ML estimates for real and hypothetical materials.

| Formula | Functional | Remark | Predicted Tauc gap [eV] |
|---|---|---|---|
| amorphous Sb29As71 | ML-r²SCAN with HSE06's shift | a learned potential made the glass; this method failed a lab check | 0.55 |